Estimated by a model fitted to DFT

1. TaSe$_{3}$(10$\bar{2}$)/Ta$_{2}$Se$_{3}$(10$\bar{1}$) stack: ML-predicted r2SCAN+rVV10 work of interfacial separation 0.45 J/m2
2. Bi$_{2}$O$_{2}$Te(112)/Sr$_{3}$P$_{2}$O$_{8}$(01$\bar{1}$2) stack: ML-predicted r2SCAN+rVV10 work of interfacial separation 1.24 J/m2
3. SrCaSi(001)/WS$_{2}$(0001) stack: ML-predicted r2SCAN+rVV10 work of interfacial separation 0.75 J/m2
4. CsN$_{3}$(112)/MgO(100) stack: ML-predicted r2SCAN+rVV10 work of interfacial separation 0.5 J/m2
5. SrAg$_{5}$(0001)/YCo$_{5}$(10$\bar{1}$0) stack: ML-predicted r2SCAN+rVV10 work of interfacial separation 2.77 J/m2
6. Zn(0001) on LaGaO3(100) (orthorhombic perovskite structure): ML-predicted r2SCAN+rVV10 (remark: this method failed a lab check: a work of adhesion's change between two substrates) work of separation (WoS) 0.82 J/m2
7. Zr$_{9}$S$_{2}$(001)/BaS$_{3}$(001) stack: ML-predicted r2SCAN+rVV10 (remark: this method failed a lab check: work of separation) work of interfacial separation 3.7 J/m2
8. Ag$_{2}$F(10$\bar{1}$0)/HgCdO$_{2}$(11$\bar{1}$) stack: ML-predicted r2SCAN+rVV10 (remark: this method failed a lab check: work of separation) work of interfacial separation 0.97 J/m2